Learned estimates of DFT results (not simulated directly).

According to ML-r2SCAN+U and HSE06, orthorhombic PuO$_{2}$Cl$_{2}$ (Pnma) has an optical anisotropy Δn of 0.222.
At the ML-r2SCAN meta-GGA level, TiSnGe2B4O13 (C2/c) shows an electronic part of the polarisability (α$_{el}$) of 25.7 Å³ per formula unit.
According to ML-r2SCAN meta-GGA, Li2PdP2O7 (Imma) has an electron DOS mass m$_{de}$ of 5.5 m₀.
According to ML-r2SCAN meta-GGA, tetragonal TiNi$_{4}$Zn$_{3}$ (P4/mmm) has an interband ε$_{2}$ at 1.5 eV of 26.6.